At the ML-r2SCAN meta-GGA level, Zn2MoO5 (C2/c) shows a predicted band gap of 2.2 eV.